Machine-learning estimates (not first-principles results):

[ML-DFT-r2SCAN] FeSi2P4 (space group #8): real part of the refractive index = 4.12